Predictions of a model fitted to DFT for real and hypothetical materials (not calculations).

Compound; Symmetry; Method; Effective mass of electrons [mₑ]
CaScBO4; P2_1/m; ML-r2SCAN; 2.09
C18H10N4; C2/c; ML-r2SCAN+rVV10; 3.9
MnScS2; Pnma; ML-r2SCAN; 1.37
Er3AuSe2S4; Pc; ML-r2SCAN; 0.48
PtSeS; C2/m; ML-r2SCAN+rVV10; 0.45
KH2SCl; I4/m; ML-r2SCAN+rVV10; 0.51
MnBe5Si2Ge2Se14; Fmm2; ML-r2SCAN; 0.83
Li3NpBi2Te5Se5; P2_1/c; ML-r2SCAN; 0.45
Ba4GaRuO8; Cmmm; ML-r2SCAN; 8.5
LiUO2(BO3); Pbcm; ML-r2SCAN; 27.5
Y2NCl3; Pbcn; ML-r2SCAN+rVV10; 1.62
C10H13ClN2Ba4; P2_1; ML-r2SCAN+rVV10; 2.9
Ca2BiV3O11; P2_1/c; ML-r2SCAN; 5.3
Mg2CdPt2SeS6; P6_3mc; ML-r2SCAN+rVV10, without spin-orbit coupling, over all directions; 0.50
Hf5Ge2Si3O20; I4_1/amd; ML-r2SCAN+rVV10; 1.64
LiCd2InS4; I-42m; ML-r2SCAN; 0.234